Machine-learning estimates, not calculations

We ran ML-estimated hybrid DFT (HSE06) on the (Te_O + Be_Hf) complex in o-HfO₂ (Pca2₁) and found that its binding energy (positive if they attract) (Be_Hf(0) + Te_O(+4) → Be_Hf–Te_O(+4)) is 5.43 eV.

We ran surrogate hybrid DFT (HSE06) on interstitial Li next to interstitial N in 4H-SiC (P63mc) and found that its binding energy (positive if they attract) (Li_i(+1) + N_i(0) → Li_i–N_i(+1)) is 0.97 eV.